Values estimated by a neural network for possibly hypothetical materials (not calculations).

When the rubidium tantalum telluride RbTaTe2 (No. 194) is calculated with ML-r²SCAN+rVV10, the net spin moment is 0.000 μB per atom.
When Ra2OS (C2/c) is calculated with ML-r²SCAN+rVV10, the cohesive energy is 4.79 eV per atom.